Machine-learning estimates, not calculations

- fcc Au(111) with a tetragonal WSi<sub>2</sub>(110) overlayer: ML-r2SCAN+rVV10 interface separation energy 2.54 J m-2
- tetragonal TlInSe<sub>2</sub>(100) with a trigonal ThCu<sub>2</sub>P<sub>2</sub>(0001) overlayer: ML-r2SCAN+rVV10 interface separation energy 0.58 J m-2
- P63/mmc Nd(0001) on Pnma Co2Si(001): ML-r2SCAN+rVV10 interface separation energy 3.48 J m-2
- C2/m CoGe(100) on P63/mmc RhTe(10-11): ML-r2SCAN+rVV10 interface separation energy 2.18 J m-2
- TiSi<sub>2</sub>(111) (Fddd) with a hexagonal LaCu<sub>2</sub>(0001) overlayer: ML-r2SCAN+rVV10 interface separation energy 2.87 J m-2
- cubic RbI(100) with a face-centered cubic Ag(110) overlayer: ML-r2SCAN+rVV10 (remark: this method failed a lab check: work of separation) interface separation energy 0.43 J m-2
- I41/amd Mo2N(001) on Im-3m K(110): ML-r2SCAN+rVV10 interface separation energy 0.84 J m-2
- hexagonal NiSb(0001) with a CsCl-type NdHg(111) overlayer: ML-r2SCAN+rVV10 interface separation energy 2.82 J m-2
- cubic ZrIr<sub>3</sub>(100) with a hexagonal Nb<sub>4</sub>AlC<sub>3</sub>(0001) overlayer: ML-r2SCAN+rVV10 interface separation energy 6.33 J m-2
- cubic TbHg(111) with a cubic LuRh<sub>2</sub>(111) overlayer: ML-r2SCAN+rVV10 interface separation energy 3.92 J m-2
- Pbam Ti9Se2(010) on P21/m TaS3(10-2): ML-r2SCAN+rVV10 interface separation energy 1.96 J m-2
- CsCl-type NdCd(100) with a D03 LaMg<sub>3</sub>(100) overlayer: ML-r2SCAN+rVV10 interface separation energy 2.35 J m-2
- B2 HoMg(100) with an orthorhombic TiSi(001) overlayer: ML-r2SCAN+rVV10 interface separation energy 2.67 J m-2
- cubic Ar(111) with a pyrochlore Bi<sub>2</sub>Ru<sub>2</sub>O<sub>7</sub>(111) overlayer: ML-r2SCAN+rVV10 (remark: this method failed a lab check: work of separation) interface separation energy 0.21 J m-2
- Pnma Cr3C2(100) on P4/mbm Nb3B2(111): ML-r2SCAN+rVV10 interface separation energy 4.86 J m-2
- cubic ScPt<sub>3</sub>(100) with a hexagonal ScB<sub>2</sub>(11-20) overlayer: ML-r2SCAN+rVV10 interface separation energy 4.4 J m-2